Machine-learning estimates for materials that may not exist:

Q: What does ML-r²SCAN+rVV10 give for NH₄Ga(CO₃)(OH)₂ (Pnma)?
A: The bulk modulus is 49.7 GPa.